These calculated values have been blurred a little, so none is exact

Compound & Space group & System & Method & Migration barrier for 3D diffusion [eV] \\
\hline
C & Fd-3m & boron interstitial migration, diamond-cubic, charge state -1, unpaired electrons: 2 & approximate HSE06 & 4.19 \\